* (100) orthorhombic RuErGe surface in #62: ML-DFT (r2SCAN) surface energy γ 1.70 J m⁻²
* Y2PdZn7 in P-4m2, (112) surface: ML-DFT (PBEsol) surface energy γ 1.23 J m⁻²
* (01-11) trigonal Hf3O2P surface in #164: ML-DFT (r2SCAN) surface energy γ 0.99 J m⁻²
* Sc5ZrRh4 in P4/mmm, (110) surface: ML-DFT (r2SCAN) surface energy γ 1.61 J m⁻²